the B2 AlMo(111) surface was studied in ML-r2SCAN, where its work function equals 4.4 eV.

Within ML-r2SCAN, Bi2SrLi4 (R-3m) is found to have an ε(0) of 17.

Within ML-r2SCAN, Mg2CaGe2 (P4/mmm) is found to have a bulk modulus of 54 GPa.

the Pd2Sc(001) surface (I4/mmm) was studied in ML-r2SCAN, where its work function equals 4.4 eV.

Ga2Ba3O6 (I4/mmm) was studied in ML-r2SCAN, where its ε(0) equals 18.

Within ML-r²SCAN+rVV10, PoO2 (P-1) (calculated at 300 K) is found to have a phonon thermal conductivity of the isotopically pure crystal of 2.4 W/m·K.

Within ML-r2SCAN, Ni-Si-Na metallic glass (18 at.% Si and 7 at.% Na, balance Ni) (remark: a learned potential made the glass) is found to have a dens. of 7.4 g cm⁻³.

Within ML-r2SCAN, KSrB5O9 (P21/c) is found to have an effective hole mass of 14 mₑ.

Within ML-r²SCAN+rVV10 with HSE06 band edges, a film of Cu(001) on Si2N2O(110) is found to have a barrier height Φ_Bn of 4.2 eV.

Within ML-r2SCAN, a dilute Ge solute in Ti (P6/mmm) is found to have a solution energy referenced to the solute's elemental chemical potential of -1.3 eV.

OsSr2O5 (R3) was studied in ML-r2SCAN, where its G-modulus equals 31 GPa.

Co11GaO16 (P2/m) was studied in ML-r²SCAN+U, where its m_e* equals 2.2 mₑ.

Within ML-r²SCAN+rVV10, Mo5TlNpCsS19 (C2/c) (remark: without LO-TO splitting) is found to have a top zone-centre optical mode of 527 cm^-1.

Within ML-DD-RSH-CAM, an interstitial H atom (H_i) in antifluorite Li2O (remark: further charges may be stable) is found to have a donor level (+/0) above E_v of 6.2 eV.

Tm6NpO12 (P-4) was studied in ML-r2SCAN (remark: without LO-TO splitting), where its top zone-centre optical mode equals 689 cm^-1.

the In0.9375Ga0.0625As0.75P0.25/Al0.3125Ga0.6875As0.0625Sb0.9375 heterojunction, coherently strained to (001)-oriented GaSb was studied in ML-HSE06 + spin-orbit coupling (remark: this method failed a lab check), where its electron barrier from In0.9375Ga0.0625As0.75P0.25 into Al0.3125Ga0.6875As0.0625Sb0.9375 equals 1.0 eV.

Within ML-r2SCAN, an isolated Nb impurity in fcc Cu is found to have a solution energy referenced to the solute's elemental chemical potential of 1.3 eV.

CrCoO4H2 (R-3m) was studied in ML-r²SCAN+U and HSE06, where its ε(0) equals 8.

the HgZn2Te3(001) surface (I-4m2) was studied in ML-r²SCAN+rVV10, where its ionization potential (IP) equals 5.3 eV.

Al4IrSc5 (P4/mmm) was studied in ML-r2SCAN, where its bulk modulus equals 93 GPa.

Zr2Cu on 4H-SiC(0001) was studied in ML-r2SCAN, where its γ_int equals 0.8 J/m².

AgPd2Pr2 (P4/mbm) was studied in ML-r2SCAN, where its G-modulus equals 24 GPa.

the BeTe(001)–Ti5Ge3 interface was studied in ML-r2SCAN, where its γ_int equals 0.9 J/m².

TlCsO2 (Fdd2) was studied in ML-HSE06, where its ε_inf equals 3.9.